# Learned estimates of DFT results for materials that may not exist (not calculations)

Pt₂Zn₁₇ZrPu₂Y in Pm | ML-r²SCAN | bulk modulus B_0: 97 GPa
SrF₂ (111) (fluorite structure) with a CuZn (110) overlayer | ML-r²SCAN+rVV10 with HSE06 band edges | Schottky barrier to the conduction band: 3.59 eV
Sc2Ti2VSn in P4/mmm, (102) surface | ML-PBEsol | specific surface energy: 1.58 J m-2
Bi₁₀Ge₄O₃ in I4/mmm | ML-r²SCAN | bulk modulus B_0: 49.0 GPa
K₂SiF₆ (111) (Fm3̄m) on top of MoO₃ (100) (Pnma) | ML-r²SCAN+rVV10 (remark: this method failed a lab check) | work of separation (WoS): 0.15 J m-2
interface between Re₃Au and a-Al₂O₃, with 7 interfacial O atoms per nm² | ML-r²SCAN (remark: a learned potential made the glass; this method failed a lab check) | EWF: 5.78 eV
RuSi (110) (caesium chloride structure) with a Bi (0001) overlayer | ML-r²SCAN+rVV10 (remark: this method failed a lab check) | interfacial cleavage energy: 1.04 J m-2
InN in P63mc, Mg on In's site | ML-DD-RSH-CAM (remark: further charges may be stable) | E(0/1-) - E_VBM: 0.07 eV
Mo₃FeTl₄O₁₂ in Cc | ML-r²SCAN+U | modulus of rigidity: 16.8 GPa
interface between Mo₃Ni and a-Al₂O₃ | ML-r²SCAN (remark: a learned potential made the glass; this method failed a lab check) | EWF: 4.09 eV
CeBa₄Te₆ in R3̄c | ML-r²SCAN+rVV10 | ΔH_f: -1.91 eV per atom
BaCaAu2 in P4/mmm | ML-r²SCAN | estimated bandgap energy: 0.00 eV
LaB₃O₆ in C2/c | ML-r²SCAN | static dielectric constant: 9.2
amorphous tungsten titanium oxide (Ti/(W+Ti) = 0.12) | ML-r²SCAN with HSE06's shift (remark: a learned potential made the glass; this method failed a lab check) | estimated optical band gap E_g from the Tauc plot: 3.96 eV
Ag2ZnGeS4 in Pmn21, Ag migration by the vacancy mechanism, charge: 1, path: the easiest | ML-r²SCAN on a learned potential's paths | barrier height for migration: 0.58 eV
Ta₂Ti₃Sr₄O₁₅ in Fddd, (001) surface plane | ML-r²SCAN | specific surface energy: 1.15 J m-2
WSrO₄ in I4₁/a, Mn substituting for Sr (Mn_Sr) | ML-HSE06 (remark: further charges may be stable) | E(0/1-) - E_VBM: 4.87 eV
Na4SrWO6 in P-1, (001) surface | ML-r²SCAN+rVV10 | ionization energy: 3.69 eV
NbBa₂SbO₆ in I4/m | ML-r²SCAN | ΔH_f: -2.68 eV per atom
SnTi₂CaO₆ in Pmn2₁ | ML-HSE06 | high-frequency dielectric constant: 5.69
PbPdZnTiO₆ in Cm | ML-r²SCAN | electronic dielectric permittivity ε_el (r2SCAN meta-GGA): 7.19
LaRb₃Sb₂ in P3̄m1, (0001) surface plane | ML-r²SCAN | ionization energy: 1.76 eV
GaAu₄Ag in Cmmm | ML-r²SCAN | ΔH_f: -0.07 eV per atom
AlFe₂Ho in Cm | ML-r²SCAN, quasi-harmonic to first order | α_V/3 at 300 K (r2SCAN): 11.1 10⁻⁶/K